Ga2O3 (R-3c), Zn on Ga's site, in the growth that favours it most | ML-r2SCAN with HSE06 band edges (remark: further charges may be stable) | energy of defect formation with the Fermi level at the gap centre: 1.3 eV